Estimates, from a fitted model

In contrast, Ca2YbTaO6 has an ML-estimated highest phonon frequency of 780 cm^-1.
In contrast, Sr2MnP2O8 has an ML-estimated highest phonon frequency of 1200 cm^-1.
In contrast, Zn0.85Fe0.15Se has an ML-estimated highest phonon frequency of 250 cm^-1.